Estimates for ideal, clean interfaces

cubic Pd₃Sn(100) covered by AlB2-type YSi₂(10-10)
functional: ML-predicted r2SCAN+rVV10
ideal work of separation (W_sep): 4.69 J/m²

tetragonal Mo₅Si₃(110) covered by hexagonal CuS(0001)
functional: ML-predicted r2SCAN+rVV10
ideal work of separation (W_sep): 3.04 J/m²

CsCl-type TbZn(110) covered by tetragonal TaAs(103)
functional: ML-predicted r2SCAN+rVV10
ideal work of separation (W_sep): 2.47 J/m²

hexagonal Ti₂GaC(0001) covered by monoclinic Pt₃Si(10-1)
functional: ML-predicted r2SCAN+rVV10
ideal work of separation (W_sep): 4.85 J/m²

cubic ZnSe(100) covered by NaCl-type ThSe(100)
functional: ML-predicted r2SCAN+rVV10
remark: this method failed a lab check: work of separation
ideal work of separation (W_sep): 1 J/m²

hexagonal YCu₅(10-10) covered by MoSi2-type TaNi₂(110)
functional: ML-predicted r2SCAN+rVV10
ideal work of separation (W_sep): 3.42 J/m²

hexagonal Hf₃Al₃C₅(0001) covered by cubic LaPd₃(111)
functional: ML-predicted r2SCAN+rVV10
ideal work of separation (W_sep): 3.1 J/m²

cubic OsSi(100) covered by trigonal BiPO₄(10-10)
functional: ML-predicted r2SCAN+rVV10
ideal work of separation (W_sep): 1.85 J/m²

cubic GaSb(100) covered by rhombohedral Ni₃Se₂(10-11)
functional: ML-predicted r2SCAN+rVV10
remark: this method failed a lab check: work of separation
ideal work of separation (W_sep): 1.28 J/m²

pyrite-type CuS₂(100) covered by cubic HfC(100)
functional: ML-predicted r2SCAN+rVV10
ideal work of separation (W_sep): 1.22 J/m²

orthorhombic KNbO₃(100) covered by tetragonal FePt(001)
functional: ML-predicted r2SCAN+rVV10
remark: this method failed a lab check: work of separation
ideal work of separation (W_sep): 0.1 J/m²

cubic ScAuSn(100) covered by L12 CuAu₃(100)
functional: ML-predicted r2SCAN+rVV10
remark: this method failed a lab check: work of separation
ideal work of separation (W_sep): 2.64 J/m²

ReB₂(11−20) (rhenium diboride structure) with a Li(110) overlayer
functional: ML-predicted r2SCAN+rVV10
remark: this method has passed no lab check, and failed one on pairs that react
separation work: 2.98 J/m²

hexagonal Nb₃Te₄(10-10) covered by hexagonal Ho(10-10)
functional: ML-predicted r2SCAN+rVV10
ideal work of separation (W_sep): 2.35 J/m²

Pm-3m Ni3Ge(100) on I4/mmm Y2BiO2(001)
functional: ML-predicted r2SCAN+rVV10
ideal work of separation (W_sep): 3.27 J/m²

P6/mmm CoSn(10-10) on Pmc21 AlInN2(010) [wurtzite (10-10)]
functional: ML-predicted r2SCAN+rVV10
remark: this method failed a lab check: work of separation
ideal work of separation (W_sep): 2 J/m²

Pm-3m YMg(111) on I4/mcm Zr2Ni(110)
functional: ML-predicted r2SCAN+rVV10
ideal work of separation (W_sep): 3.17 J/m²

monoclinic BeP₂(110) covered by hexagonal NiSb(10-10)
functional: ML-predicted r2SCAN+rVV10
remark: this method failed a lab check: work of separation
ideal work of separation (W_sep): 0.72 J/m²

cubic SrTiO₃(110) covered by cubic Fe(110)
functional: ML-predicted r2SCAN+rVV10
remark: this method failed a lab check: work of separation
ideal work of separation (W_sep): 1.61 J/m²

rock-salt HgPo(110) covered by orthorhombic FeAl₃Si₂(001)
functional: ML-predicted r2SCAN+rVV10
ideal work of separation (W_sep): 1.95 J/m²

Fm-3m Ca(100) on P63/mmc MoS2(0001)
functional: ML-predicted r2SCAN+rVV10
remark: this method failed a lab check: work of separation
ideal work of separation (W_sep): 1.38 J/m²

rhombohedral Bi(0001) covered by tetragonal CoPt(001)
functional: ML-predicted r2SCAN+rVV10
ideal work of separation (W_sep): 2.16 J/m²

TaC(110) (rock salt structure) with a Pb(001) overlayer
functional: ML-predicted r2SCAN+rVV10
remark: this method has passed no lab check, and failed one on pairs that react
separation work: 2.09 J/m²

tetragonal ScPO₄(110) covered by L12 HfIr₃(111)
functional: ML-predicted r2SCAN+rVV10
remark: this method failed a lab check: work of separation
ideal work of separation (W_sep): 1.49 J/m²